Surrogate-model predictions

Compound	Space group	System	Theory	Remark	Result
zinc-blende CdTe	F-43m	C on Te's site next to I on Te's site	estimated HSE06	shallow levels aren't counted	transition level above valence band (+1/-1) 0.27 eV
monoclinic ZrO2	-	F-vacancy pair (F_i–Va_Zr)	surrogate HSE06	-	binding energy (positive if they attract) (v_Zr(-2) + F_i(-1) → v_Zr–F_i(-3)) 1.5 eV
2H-WSe2	-	Ni-Ge pair (Ni_W–Ge_W)	ML-predicted HSE06	-	binding energy (positive if they attract) (Ge_W(0) + Ni_W(0) → Ge_W–Ni_W(0)) 0.02 eV
4H-SiC	P6_3mc	F-Bi pair (F_i–Bi_C)	ML-predicted HSE06	shallow levels aren't counted	transition level above valence band (0/-2) 3.04 eV